Estimates only: a machine-learned model predicted what each named method would give, and no value below is a calculation or measurement. Some random noise has been added.

As for the Al_i defect at the interface between V2B3 (relaxed from COD 1510956) and Si(001) (remark: an idealized interface), the segregation energy (negative when the best interface site is more stable than a site inside the semiconductor) with surrogate DFT (r2SCAN) comes out at -2.92 eV.
Going by surrogate DFT (r2SCAN), the segregation energy (best interface site versus semiconductor bulk, negative values favour pile-up) for a single Be atom replacing Ge at the plane of contact between a-Sc0.9Si0.1O1.55 and Ge(001) (remark: an idealized interface; a learned potential made the glass) should be -2.6 eV.
In the surrogate DFT (r2SCAN) description of a single B interstitial at the ZrPt3/SiGe(001) interface (remark: an idealized interface), the solute segregation energy (energy with the dopant at its preferred interface site less that with it in the semiconductor) is -2.4 eV.
Surrogate DFT (r2SCAN) | Al at a site normally held by Si at an interface site in the EuSi2/Si(110) stack (remark: an idealized interface) | segregation energy (minimum dopant energy over interface sites minus its energy within the semiconductor) | -1.3 eV
The short answer is that the surrogate DFT (r2SCAN) segregation energy per atom (most stable interface position minus a position inside the semiconductor) for interstitial Zn in the interfacial region of PtGe/Si(111) (remark: an idealized interface) is -1.9 eV.
The segregation energy (best interface site versus semiconductor bulk, negative values favour pile-up) that surrogate DFT (r2SCAN) assigns to interstitial O in the interfacial region of Sc2Pt/Si(001) (remark: an idealized interface) is about -1.9 eV.
